Surrogate-model predictions

cerium(001)/sodium tantalate (120) interface by estimated r²SCAN+rVV10 (remark: this method failed a lab check: a work of adhesion's change between two substrates) → work of separation (WoS) 1.6 J m⁻²
Pm-3m FeCo(110) on Pm-3m RbGeI3(110) by estimated r²SCAN+rVV10 (remark: this method failed a lab check: work of separation) → work of interfacial separation 1.5 J m⁻²
cubic YAg(100)/tetragonal lanthanum fluorosulfide (001) by estimated r²SCAN+rVV10 (remark: this method failed a lab check: work of separation) → work of interfacial separation 1.5 J m⁻²
hexagonal technetium(0001)/orthorhombic molybdenum digermanide (001) by estimated r²SCAN+rVV10 → work of interfacial separation 4 J m⁻²
Imm2 Cu2SnTe3(010) on P63/mmc BaAgSb(10-10) by estimated r²SCAN+rVV10 (remark: this method failed a lab check: work of separation) → work of interfacial separation 0.9 J m⁻²
monoclinic CuAl(001)/tetragonal indium(101) by estimated r²SCAN+rVV10 → work of interfacial separation 2.1 J m⁻²
cubic dirhodium phosphide (100)/cubic ZrRh$_3$(100) by estimated r²SCAN+rVV10 → work of interfacial separation 5.6 J m⁻²
monoclinic SrBiO$_3$(011)/trigonal titanium disulfide (0001) by estimated r²SCAN+rVV10 → work of interfacial separation 0.5 J m⁻²
lithium(110)/strontium molybdate (112) interface by estimated r²SCAN+rVV10 (remark: this method failed a lab check: a work of adhesion's change between two substrates) → work of separation (WoS) 1.2 J m⁻²
C2/m Nb2Se(001) on I-42d CdSiAs2(110) by estimated r²SCAN+rVV10 (remark: this method failed a lab check: work of separation) → work of interfacial separation 0.8 J m⁻²
cubic Ba$_3$SnO(110)/tetragonal InGaSb$_2$(100) [zincblende (110)] by estimated r²SCAN+rVV10 (remark: this method failed a lab check: work of separation) → work of interfacial separation 1.1 J m⁻²
Fd-3m HfMo2(100) on P63/mmc Zr(0001) by estimated r²SCAN+rVV10 → work of interfacial separation 4.4 J m⁻²
hexagonal V$_2$GaC(0001)/trigonal CaZn$_2$As$_2$(0001) by estimated r²SCAN+rVV10 (remark: this method failed a lab check: work of separation) → work of interfacial separation 2.6 J m⁻²
aluminum(001)/indium tantalate (010) interface by estimated r²SCAN+rVV10 (remark: this method failed a lab check: a work of adhesion's change between two substrates) → work of separation (WoS) 1.7 J m⁻²
cubic TmAu(110)/hexagonal hafnium(0001) by estimated r²SCAN+rVV10 → work of interfacial separation 3.1 J m⁻²
cubic titanium nitride (100)/rhombohedral AgScO$_2$(01$\bar{1}$2) by estimated r²SCAN+rVV10 (remark: this method failed a lab check: work of separation) → work of interfacial separation 1.2 J m⁻²
cubic rhodium(111)/hexagonal aluminum nitride (11$\bar{2}$0) by estimated r²SCAN+rVV10 (remark: this method failed a lab check: work of separation) → work of interfacial separation 2.5 J m⁻²
cubic LiGa(111)/hexagonal boron nitride (0001) by estimated r²SCAN+rVV10 (remark: this method failed a lab check: work of separation) → work of interfacial separation 0.3 J m⁻²
Pbcm CaNb2O4(100) on Pnnm FeSe2(101) by estimated r²SCAN+rVV10 → work of interfacial separation 1.2 J m⁻²
tetragonal zirconium monosulfide (001)/orthorhombic iron diphosphide (101) by estimated r²SCAN+rVV10 (remark: this method failed a lab check: work of separation) → work of interfacial separation 1.6 J m⁻²
Pm-3m SrHg(110) on Fm-3m Pt(110) by estimated r²SCAN+rVV10 → work of interfacial separation 3.6 J m⁻²
Fm-3m Ir(100) on Fm-3m SrF2(111) by estimated r²SCAN+rVV10 (remark: this method failed a lab check: work of separation) → work of interfacial separation 0.6 J m⁻²
orthorhombic vanadium monoboride (010)/cubic platinum(110) by estimated r²SCAN+rVV10 → work of interfacial separation 5.5 J m⁻²
titanium nitride (001)/calcium molybdate (112) interface by estimated r²SCAN+rVV10 (remark: this method failed a lab check: a work of adhesion's change between two substrates) → work of separation (WoS) 0.8 J m⁻²
tetragonal MnIr(112)/hexagonal tantalum diboride (10$\bar{1}$1) by estimated r²SCAN+rVV10 → work of interfacial separation 3.6 J m⁻²
cubic vanadium dihydride (111)/gallium selenide (0001) (P$\bar{6}$m2) by estimated r²SCAN+rVV10 (remark: this method failed a lab check: work of separation) → work of interfacial separation 0.2 J m⁻²
tetragonal Ti$_5$Si$_4$(101)/trigonal CaIr$_2$P$_2$(10$\bar{1}$0) by estimated r²SCAN+rVV10 (remark: this method failed a lab check: work of separation) → work of interfacial separation 2.6 J m⁻²
hexagonal Nb$_3$S$_4$(10$\bar{1}$0)/tetragonal Na$_4$OI$_2$(001) by estimated r²SCAN+rVV10 (remark: this method failed a lab check: work of separation) → work of interfacial separation 0.6 J m⁻²
cubic lanthanum tristannide (111)/tetragonal tetrapalladium sulfide (100) by estimated r²SCAN+rVV10 → work of interfacial separation 3 J m⁻²
cubic Ni$_3$Ge(110)/cubic Cu$_{15}$Si$_4$(110) by estimated r²SCAN+rVV10 → work of interfacial separation 4.4 J m⁻²
hexagonal thallium indium disulfide (0001)/tetragonal copper gallium diselenide (101) by estimated r²SCAN+rVV10 → work of interfacial separation 0.3 J m⁻²
monoclinic Cu$_6$Sn$_5$(001)/cubic germanium(100) by estimated r²SCAN+rVV10 (remark: this method failed a lab check: work of separation) → work of interfacial separation 1.7 J m⁻²